Estimated by a model fitted to DFT

compound & theory & remark & result \\
\hline
hexagonal Ru$_7$B$_3$(10$\bar{1}$0)/B2 YAg(100) junction & ML-predicted r²SCAN+rVV10 & - & separation work 4.6 J/m² \\
orthorhombic Pd$_2$B(010)/tetragonal CrO$_2$(100) junction & ML-predicted r²SCAN+rVV10 & - & separation work 1.5 J/m² \\
In(101) coating on cubic perovskite-structured SrVO$_3$(110) & ML-predicted r²SCAN+rVV10 & this method has passed no lab check, and failed one on pairs that react & ideal work of separation (W$_{sep}$) 0.6 J/m² \\
monoclinic Ni$_3$Sn$_4$(001)/γ-AgI(100) junction & ML-predicted r²SCAN+rVV10 & this method failed a lab check: work of separation & separation work 0.7 J/m² \\
trigonal Ta$_2$C(0001)/γ′-Cu$_3$Al(001) junction & ML-predicted r²SCAN+rVV10 & - & separation work 4.2 J/m² \\
AgMg(110) coating on zircon-structured YPO$_4$(100) & ML-predicted r²SCAN+rVV10 & this method failed a lab check: a work of adhesion's change between two substrates & ideal work of separation (W$_{sep}$) 0.7 J/m² \\
orthorhombic ZnSb(100)/rhombohedral NaLuS$_2$(10$\bar{1}$4) junction & ML-predicted r²SCAN+rVV10 & - & separation work 0.3 J/m² \\
I4/mcm Ta2Ni(110) on Pmc21 ScAlN2(100) [wurtzite (11-20)] & ML-predicted r²SCAN+rVV10 & this method failed a lab check: work of separation & separation work 3.6 J/m² \\
hexagonal LaZn$_5$(0001)/hexagonal Dy(0001) junction & ML-predicted r²SCAN+rVV10 & - & separation work 2.7 J/m² \\
Ni(111) coating on fluorite-structured CdF$_2$(111) & ML-predicted r²SCAN+rVV10 & this method failed a lab check: a work of adhesion's change between two substrates & ideal work of separation (W$_{sep}$) 0.9 J/m² \\
hexagonal HfB$_2$(10$\bar{1}$1)/orthorhombic SrZnO$_2$(100) junction & ML-predicted r²SCAN+rVV10 & this method failed a lab check: work of separation & separation work 1.5 J/m² \\
CoAl(110) coating on anti-CdI2-structured Nb$_2$C(01$\bar{1}$2) & ML-predicted r²SCAN+rVV10 & this method has passed no lab check, and failed one on pairs that react & ideal work of separation (W$_{sep}$) 3.3 J/m² \\